Estimates for ideal, clean interfaces

Crystal	Method	Remark	Work of separation [J/m²]
Fd-3m YPt2(110) on F-43m GaP(110)	ML-r²SCAN+rVV10	this method failed a lab check: work of separation	1.92
hexagonal NbN(10-10) on top of cubic C(111)	ML-r²SCAN+rVV10	this method failed a lab check: work of separation	3.63
cubic Mo3Ge(100) on top of ε-Cu15Si4(100)	ML-r²SCAN+rVV10	-	3.84
CrB-type TaB(010) on top of orthorhombic CoGe2(110)	ML-r²SCAN+rVV10	-	4.76
SiO2(001) [I-42d] on top of rhombohedral BaGeF6(01-12)	ML-r²SCAN+rVV10	-	1.94
cubic Ir(111) on top of CaCu5-type ThIr5(0001)	ML-r²SCAN+rVV10	-	5.48
orthorhombic Y4C5(110) on top of cubic RuAl(110)	ML-r²SCAN+rVV10	-	2.96
P4/mmm FePt(101) on Fm-3m ScSb(100)	ML-r²SCAN+rVV10	-	2.19
P63/mmc LaSeF(10-10) on P63/mmc SrAgP(10-10)	ML-r²SCAN+rVV10	-	1.18
cubic LaPt2(111) on top of tetragonal AlGaAs2(100) [zincblende (110)]	ML-r²SCAN+rVV10	this method failed a lab check: work of separation	1.89
orthorhombic Bi2GeO5(100) on top of tetragonal SmSF(001)	ML-r²SCAN+rVV10	-	1.04
cubic Ca(100) on top of rhombohedral Ni3C(11-23)	ML-r²SCAN+rVV10	-	2.83
C15 NdMg2(111) on top of α-Pt2Si(101)	ML-r²SCAN+rVV10	-	3.25
tetragonal Cr5B3(112) on top of wurtz-stannite Cu2ZnSiS4(010)	ML-r²SCAN+rVV10	this method failed a lab check: work of separation	2.41
hexagonal Ti(0001) on top of rhombohedral TlSbTe2(0001)	ML-r²SCAN+rVV10	this method failed a lab check: work of separation	1.85
orthorhombic BaI2(100) on top of cubic BeSe(100)	ML-r²SCAN+rVV10	-	0.69
Cmcm LaRh(001) on F-43m AlSb(100)	ML-r²SCAN+rVV10	this method failed a lab check: work of separation	2.1
cubic Fe4N(100) on top of tetragonal Ir3Si(101)	ML-r²SCAN+rVV10	-	5.09
I4/m Nb5Se4(110) on Pca21 ZrO2(110)	ML-r²SCAN+rVV10	this method failed a lab check: work of separation	1.2
tetragonal Hf3Te2(001) on top of CdSb-type ZnAs(100)	ML-r²SCAN+rVV10	this method failed a lab check: work of separation	0.38
cubic LuMg(110) on top of fcc Au(111)	ML-r²SCAN+rVV10	-	3.51
orthorhombic NiGe(011) on top of monoclinic NbSe3(10-1)	ML-r²SCAN+rVV10	-	0.68
rhombohedral B6P(10-11) on top of orthorhombic Ag2SeO4(011)	ML-r²SCAN+rVV10	-	2.28
MAX-phase Ti2GaN(0001) on top of α-Ti3AlC2(0001)	ML-r²SCAN+rVV10	-	4.85
rhombohedral MoB2(10-11) on top of cubic NdSe(100)	ML-r²SCAN+rVV10	-	2.31
C2/m CuAl(11-2) on Pm-3m Sr3SnO(110)	ML-r²SCAN+rVV10	-	1.29
orthorhombic IrSi(010) on top of cubic LaCd(111)	ML-r²SCAN+rVV10	-	3.23
R-3m PdCoO2(01-12) on Fddd Sc2Te3(001)	ML-r²SCAN+rVV10	this method failed a lab check: work of separation	1.69
Pb(001) bonded to ZnO(10−10)	ML-r²SCAN+rVV10	this method failed a lab check: a work of adhesion's change between two substrates	0.74
tetragonal Pd4S(100) on top of palmierite-type Sr3V2O8(01-12)	ML-r²SCAN+rVV10	this method failed a lab check: work of separation	1.06
L12 Ni3Si(100) on top of cubic MgAu(100)	ML-r²SCAN+rVV10	-	3.11
hexagonal Hf3Al3C5(0001) on top of cubic LiZn(111)	ML-r²SCAN+rVV10	-	1.89